{"formula": "SrSmIn4", "sg": "F-43m, #216", "xc": "ML-DFT-r2SCAN", "formation energy [eV/atom]": -0.53}
{"formula": "bilayer Bi2Te2Se", "xc": "ML-r2SCAN+rVV10", "remark": "this method failed a lab check", "work of separation [J/m²]": 0.294}
{"formula": "Ba2CaS3", "sg": "P-3m1, #164", "xc": "ML-r2SCAN+rVV10", "remark": "without LO-TO splitting", "highest zone-center phonon [cm-1]": 277}
{"formula": "ordered Hf0.875Zr0.125O2", "sg": "P1, #1", "xc": "ML-DFT-r2SCAN", "static dielectric constant": 20.3}